Estimates, from a fitted model

Columns: ML-estimated thermal conductivity [W/(cm K)]; ML-estimated volume per atom [Å³]; ML-estimated bulk modulus [GPa]; ML-estimated formation energy [eV per atom]; ML-estimated melting temperature T_m [kelvin]
Br19Pb6Pd2Rb3 0.00330 32 15.8 -1.09 650
Ge0.5Sb0.5Rh2Au 0.231 15.4 193 -0.29 1400
In3Ga10Sb13 0.084 30 54 -0.19 890
Ag3SbSe4 0.00435 26 38.7 -0.15 850
Ca3.29Ce0.71Sb3 0.0140 31 45.4 -1.20 1800
HfFeN 0.100 11.8 225 -1.14 2300
YbCuSeO 0.0190 16.0 93 -1.98 1600
MgFeO2 0.080 9.9 153 -2.29 2100
MgSiN2Pr0.0012Yb0.0188O0.03 (Pna21) 0.189 10.7 181 -1.42 2200
GaSiP3 0.056 18.2 82 -0.33 1200
TiMnAu2 0.175 16.1 143 -0.37 1600
RbAl6Cu3BrCl24 0.0083 27 11.1 -1.57 500
NaCa2CeNb2O9 0.0170 13.1 114 -3.22 1900
NaH5O3 (Pca21) 0.0195 8.5 22.3 -1.22 430
AlNi3Se 0.095 13.3 120 -0.50 1400
NbCr3O7 0.0378 10.4 185 -2.52 2200
Ba2Cu2BiF11 0.0100 14.5 53 -2.90 1100
nickel dihydride 0.403 5.8 144 0.01 900
Zn2Sn 0.51 21 57 -0.01 600
Zn3SnSb6F40 0.0173 13.7 24.6 -2.41 630
Tl4SnCl6 0.00329 30 20.7 -1.07 570
Ba0.94Mg0.06IrS3 0.0149 22 64 -1.19 1500
TmNiAs0.25Sb0.75 0.0285 19.6 106 -0.98 1800
RbGaTe2 0.0116 35 17.7 -0.83 1000